Rough figures, taken from calculations and perturbed at random

gallium nitride, Mn–Be complex (MnGa–BeGa) by approximate HSE06 hybrid DFT => association energy (positive means attraction) for (Be_Ga–Mn_Ga)× from Be_Ga′ + Mn_Ga• 0.97 eV
HfO2 [Pca21], C on O's site next to Sr on Hf's site by approximate HSE06 hybrid DFT (remark: C_O–Sr_Hf(+4) has rearranged away from the named sites; C_O–Sr_Hf(+4) may not be converged; the host may rearrange around C_O(+6); C_O(+6) may not be converged) => association energy (positive means attraction) for (C_O–Sr_Hf)•••• from C_O•••••• + Sr_Hf′′ 2.72 eV
monoclinic zirconia, La–Al complex (LaZr–AlZr) by approximate HSE06 hybrid DFT => association energy (positive means attraction) for (Al_Zr–La_Zr)′′ from Al_Zr′ + La_Zr′ 0.63 eV
α-Al2O3 [R-3c], Y on Al's site next to a vacancy of Al by approximate HSE06 hybrid DFT (remark: Y_Al–v_Al can rearrange into a lower defect; v_Al can rearrange into a lower defect) => association energy (positive means attraction) for (Y_Al–Vac_Al)′ from Y_Al× + Vac_Al′ 1.47 eV
4H-SiC [P63mc], B on Si's site next to C on Si's site by approximate HSE06 hybrid DFT => acceptor ionization energy (0/-1) 0.91 eV